Estimates, from a fitted model

Columns: ML-estimated band gap [eV]; ML-estimated mean atomic volume [Å³ per atom]
K0.9Rb0.1TiAsO5 = 3.2, 14.5
MnS2O6 = 5.1, 13.8
GeSe0.9S0.1 (Pnma) = 1.2, 23
SmNb5O14 = 3.5, 12.5
Ba0.9Ca0.1CuSbSe3 = 1.5, 27
Sn2Hg3H2O8 = 2.7, 12.9
Cr0.7S0.3B2Pb6O12 = 2.3, 15.8
Na2Zn1.8Ni0.2Te3O9 = 3.6, 15.0
Ca1.95Cu0.05VClO4 = 2.8, 15.4
H4Eu3O4Br4Se4 = 2.0, 20
Mg3Ge2H4O9 = 5.8, 10.6
Rb2AgSbCl6 = 2.7, 30
Ag0.05K0.95AsSe2 = 1.8, 30
ZrNCl0.6Br0.4 = 2.7, 18.4
K2P0.03As0.97Ag = 1.3, 30
In2Se1.8Te1.2 = 1.5, 33